# Values estimated by a neural network for known or invented materials

| Formula | Space group | Theory | Result |
|---|---|---|---|
| Sr2Cu4Ge3As2O17 | P-1, #2 | ML-r2SCAN+U | width of the magnon spectrum 27 meV |
| Li3Ba2TaN4 | Pnnm | ML-r2SCAN with spin–orbit coupling | valence-band linear Rashba/Dresselhaus spin-splitting coefficient 0.0000 eV Å |